Machine-learning estimates, not calculations

[ML-r2SCAN+rVV10] film of Nb2Se (001) [C2/m] on Pd7Se4 (010) [P21212]: ideal work of separation (W_sep) = 1.68 J/m2
[ML-r2SCAN+rVV10] film of BaCO3 (001) [Pnma] on OsAs2 (010) [Pnnm]: ideal work of separation (W_sep) = 0.34 J/m2
[ML-r2SCAN+rVV10] Cmcm VB(111) on Pm-3m SrMg(100): ideal work of separation (W_sep) = 2.21 J/m2
[ML-r2SCAN+rVV10] I-4 Zr3Te(100) on I4/mcm Ta2B(001): ideal work of separation (W_sep) = 3.54 J/m2
[ML-r2SCAN+rVV10] film of CaGa4O7 (100) [C2/c] on MoS2 (0001) [R3m]: ideal work of separation (W_sep) = 0.48 J/m2
[ML-r2SCAN+rVV10] Cmcm NiB(111) on Fm-3m NaCl(110) (remark: this method failed a lab check: work of separation): ideal work of separation (W_sep) = 0.44 J/m2
[ML-r2SCAN+rVV10] film of HoTe (100) [Fm-3m] on Bi3Se4 (0001) [R-3m]: ideal work of separation (W_sep) = 0.7 J/m2
[ML-r2SCAN+rVV10] film of Zr5Te6 (10-11) [P-3m1] on Ba2In2O5 (100) [Ima2] (remark: this method failed a lab check: work of separation): ideal work of separation (W_sep) = 2.57 J/m2
[ML-r2SCAN+rVV10] film of Co (110) [Fm-3m] on ZnAl2S4 (110) [Fd-3m] (remark: this method failed a lab check: work of separation): ideal work of separation (W_sep) = 1.87 J/m2
[ML-r2SCAN+rVV10] interface between Ce (001) and CaTiO3 (100) (orthorhombic perovskite type) (remark: this method failed a lab check: a work of adhesion's change between two substrates): separation work = 2.03 J/m2
[ML-r2SCAN+rVV10] film of CoSn2 (100) [I4/mcm] on Y3Ge4 (001) [Cmcm]: ideal work of separation (W_sep) = 1.56 J/m2
[ML-r2SCAN+rVV10] I41/amd Sn(101) on R-3c InF3(01-12) (remark: this method failed a lab check: work of separation): ideal work of separation (W_sep) = 0.77 J/m2
[ML-r2SCAN+rVV10] Fm-3m Pd(100) on R-3m NaYS2(10-14) (remark: this method failed a lab check: work of separation): ideal work of separation (W_sep) = 1.62 J/m2
[ML-r2SCAN+rVV10] film of Pt3Si (10-1) [C2/m] on ScN (100) [Fm-3m] (remark: this method failed a lab check: work of separation): ideal work of separation (W_sep) = 1.97 J/m2
[ML-r2SCAN+rVV10] film of YCo5 (0001) [P6/mmm] on Sr (10-10) [P63/mmc]: ideal work of separation (W_sep) = 2.49 J/m2
[ML-r2SCAN+rVV10] film of ScPd3 (100) [Pm-3m] on SiSe2 (110) [Ibam] (remark: this method failed a lab check: work of separation): ideal work of separation (W_sep) = 0.99 J/m2